Throughout this document, values are a machine-learned model's estimates of what the named functional would produce, not calculations or measurements. Some random noise has been added.

The value we adopt for the ML-HSE06 binding energy (separated minus paired, all defects neutral) of an interstitial Au atom and interstitial H on neighbouring sites in HfSiO4 (I41/amd) is about 3.3 eV.
Next is a defect pair in crystalline InGaZnO4, with Ga and Zn ordered in rows with an interstitial Zn atom next to substitutional As on the O site (remark: all defects neutral), where ML-HSE06 puts the pairwise binding energy at 1.27 eV.
Property: relaxed separation energy per unit area; system: Ag(111) deposited over F at a dose of 4.4e14 cm^-2 on corundum-type Al2O3(0001) (remark: this method failed a lab check: a work of adhesion's change between two substrates); ML-r2SCAN+rVV10 value: 1.1 J/m2.
For reference, the ML-r2SCAN dopant segregation energy (positive if the dopant prefers the semiconductor interior to every interface site) for one Na atom in an interstitial position at the buried interface of amorphous Tb2O3-covered Si(001) (remark: an idealized interface; a learned potential made the glass) is -2.1 eV.
What does ML-HSE06 give for the neutral-pair binding energy of a defect pair in SnO2 (P42/mnm) with interstitial Zr next to an extra Li atom between lattice sites? 0.4 eV.
ML-HSE06 predicts the incremental binding energy (separate cluster and interstitial minus the combined complex, all neutral) for the complex formed when W at an interstitial site joins a vacancy whose nearest neighbours include four Mg in Si (Fd-3m) to be 2.4 eV.
The stepwise interstitial binding energy for a single Na interstitial attached to the In2V cluster in silicon (remark: all defects neutral), according to ML-HSE06, is 2.01 eV.
Our ML-r2SCAN estimate of the interface segregation energy for one F atom in an interstitial position where Mn5Ge3 meets SiGe(110) (remark: an idealized interface) is -1.8 eV.
Going by ML-r2SCAN, the segregation energy (final minus initial energy as the dopant leaves the semiconductor interior for the best interface site) for Ge at a site normally held by Si located at the Si(001)/TaB2 boundary (remark: an idealized interface) should be 0.0 eV.
Method: ML-r2SCAN+rVV10; property: work of separation (relaxed separated slabs minus the joined interface, per unit area, with the impurity on its preferred side); structure: a layer of Cd(0001) on a substrate of HfO2(110) (polar orthorhombic hafnia structure) with Al at 13.7 atoms per nm² sandwiched between them (remark: this method failed a lab check: a work of adhesion's change between two substrates); value: 1.49 J/m2.
ML-r2SCAN relaxed adhesion energy (work per area to split the interface, minimized over which surface keeps the impurity) for Au(111) on rock salt-type SrO(001) with C at 1/4 monolayer coverage between them (remark: not checked against measurements): about 1.3 J/m².
For the relaxed separation work (lower of the values for leaving the impurity on the film or on the substrate) for Sr-ended SrSnO3(010) (orthorhombic perovskite structure) coated with Ru(0001), with S impurities at 1.2e15 cm⁻² at the boundary (remark: not checked against measurements), the ML-r2SCAN value is 0.4 J/m2.
Using ML-HSE06, we find that the total binding energy (fully separated minus clustered, neutral charge states throughout) for the PC2V cluster in silicon is 3.1 eV.
ML-HSE06 predicts the pair binding energy (neutral charge states, negative if unbound) for the nearest-neighbour pair of Ni occupying one Ge site and H on the O sublattice in rutile GeO2 to be 1.18 eV.
Based on ML-HSE06, the capture energy (drop in energy on adding one neutral interstitial to the neutral cluster) for a single Pt interstitial trapped by a single Be4V defect in Si is estimated at 3.1 eV.
Going by ML-HSE06, the neutral-interstitial binding energy for the Mn_i defect bound to the Te3V complex in Si should be about 0.71 eV.
